Machine-learning estimates, not calculations

Crystal & Functional & Remark & Result \\
\hline
cubic ScPdSb(110) covered by rutile IrO$_{2}$(100) & ML-estimated r2SCAN+rVV10 & this method failed a lab check: work of separation & work per unit area to separate the interface into two free surfaces 3.3 J m⁻² \\
orthorhombic Pb$_{3}$O$_{4}$(100) covered by tetragonal NbP(101) & ML-estimated r2SCAN+rVV10 & this method failed a lab check: work of separation & work per unit area to separate the interface into two free surfaces 2.8 J m⁻² \\
film of Ca(001) on WSi$_{2}$(001) & ML-estimated r2SCAN+rVV10 & this method has passed no lab check, and failed one on pairs that react & reversible work per unit area to separate the interface into two free surfaces 2.6 J m⁻² \\
tetragonal NbAs(103) covered by bcc W(100) & ML-estimated r2SCAN+rVV10 & - & work per unit area to separate the interface into two free surfaces 3.9 J m⁻² \\
rhombohedral RbPrSe$_{2}$(10$\bar{1}$1) covered by orthorhombic NiGe(011) & ML-estimated r2SCAN+rVV10 & this method failed a lab check: work of separation & work per unit area to separate the interface into two free surfaces 0.7 J m⁻² \\
rhombohedral AlF$_{3}$(01$\bar{1}$2) covered by palmierite-type Ba$_{3}$V$_{2}$O$_{8}$(0001) & ML-estimated r2SCAN+rVV10 & - & work per unit area to separate the interface into two free surfaces 0.3 J m⁻² \\
R-3m TlBiS2(10-14) on I-42d CuInTe2(110) & ML-estimated r2SCAN+rVV10 & - & work per unit area to separate the interface into two free surfaces 0.5 J m⁻² \\
cubic BaSe(100) covered by cubic Na$_{2}$S(110) & ML-estimated r2SCAN+rVV10 & - & work per unit area to separate the interface into two free surfaces 0.4 J m⁻² \\
B$_{27}$-TiB(210) covered by tetragonal Nb$_{4}$N$_{5}$(100) & ML-estimated r2SCAN+rVV10 & - & work per unit area to separate the interface into two free surfaces 2.9 J m⁻² \\
P6/mmm ZrB2(0001) on Amm2 BaTiO3(010) & ML-estimated r2SCAN+rVV10 & this method failed a lab check: work of separation & work per unit area to separate the interface into two free surfaces 2.4 J m⁻² \\
Fm-3m Pd(100) on F-43m BeTe(100) & ML-estimated r2SCAN+rVV10 & this method failed a lab check: work of separation & work per unit area to separate the interface into two free surfaces 2.8 J m⁻² \\
bcc Mo(110) covered by cubic LaPd$_{3}$(111) & ML-estimated r2SCAN+rVV10 & - & work per unit area to separate the interface into two free surfaces 3.4 J m⁻² \\
P63/mmc Tc(10-10) on R-3m Sr2NBr(10-14) & ML-estimated r2SCAN+rVV10 & this method failed a lab check: work of separation & work per unit area to separate the interface into two free surfaces 2 J m⁻² \\
rhombohedral Zr$_{3}$O(10$\bar{1}$1) covered by fcc Al(111) & ML-estimated r2SCAN+rVV10 & - & work per unit area to separate the interface into two free surfaces 2.8 J m⁻² \\
fcc Cu(111) covered by hexagonal Zr(10$\bar{1}$1) & ML-estimated r2SCAN+rVV10 & - & work per unit area to separate the interface into two free surfaces 3.5 J m⁻² \\
hexagonal CuScO$_{2}$(10$\bar{1}$0) covered by cubic LaSn$_{3}$(111) & ML-estimated r2SCAN+rVV10 & this method failed a lab check: work of separation & work per unit area to separate the interface into two free surfaces 1 J m⁻² \\
fcc Ag(110) covered by cubic YMg(100) & ML-estimated r2SCAN+rVV10 & - & work per unit area to separate the interface into two free surfaces 2.5 J m⁻² \\
tetragonal NbPd$_{3}$(112) covered by hexagonal Mg(0001) & ML-estimated r2SCAN+rVV10 & - & work per unit area to separate the interface into two free surfaces 2.7 J m⁻² \\
orthorhombic ScGe(111) covered by MAX-phase Ti$_{2}$GaN(10$\bar{1}$0) & ML-estimated r2SCAN+rVV10 & - & work per unit area to separate the interface into two free surfaces 1.4 J m⁻² \\
orthorhombic PdP$_{2}$O$_{6}$(210) covered by bcc V(110) & ML-estimated r2SCAN+rVV10 & this method failed a lab check: work of separation & work per unit area to separate the interface into two free surfaces 3.3 J m⁻² \\
cubic CaTe(100) covered by Chevrel-phase Mo$_{3}$Te$_{4}$(10$\bar{1}$1) & ML-estimated r2SCAN+rVV10 & this method failed a lab check: work of separation & work per unit area to separate the interface into two free surfaces 0.4 J m⁻² \\
Fm-3m Al(111) on Fm-3m VH2(111) & ML-estimated r2SCAN+rVV10 & - & work per unit area to separate the interface into two free surfaces 1.8 J m⁻² \\
bcc Cr(100) covered by tetragonal CoGa$_{3}$(111) & ML-estimated r2SCAN+rVV10 & - & work per unit area to separate the interface into two free surfaces 3 J m⁻² \\
zinc-blende ZnTe(110) covered by δ-NbN(100) & ML-estimated r2SCAN+rVV10 & this method failed a lab check: work of separation & work per unit area to separate the interface into two free surfaces 0.7 J m⁻² \\